Estimates, from a fitted model

# ML-estimated average volume per atom [Å^3]; ML-estimated bulk modulus [GPa]; ML-estimated polycrystalline Young's modulus [GPa]; ML-estimated energy of formation [eV/atom]; ML-estimated Debye temperature [K]
BaNaSe3Y | 28.2, 40.4, 59, -2.05, 230
Ba2O18Se6V3 | 14.88, 40.2, 61, -1.79, 290
Pr11Sn10 | 29.9, 61, 84, -0.88, 230
Pmmn RbLi2BO3 | 12.42, 46.2, 57, -2.40, 380
Eu2GdO6Ta | 14.30, 133, 165, -3.48, 360
Sn0.4Si0.6S2 | 24.0, 21.7, 33.0, -0.68, 240
CeSiMo3 | 18.20, 140, 166, -0.35, 300
HfMoO7Se | 14.43, 45.1, 70, -2.15, 290
IrSb2Sm | 23.1, 106, 109, -0.84, 240
BaNa(TcO4)3 | 15.75, 29.2, 39.1, -1.83, 260
EuOF | 13.79, 132, 147, -3.81, 360
SrGa5H4O8 | 12.16, 59, 71, -1.84, 350
As2Cu | 18.39, 83, 105, -0.07, 300
Ca2Cl19EuSr3Zn3 | 26.0, 30.9, 31.7, -2.34, 210
AlF5KLi | 12.80, 39.6, 59, -3.59, 410
CI3O9 | 14.59, 29.8, 38.8, -0.41, 220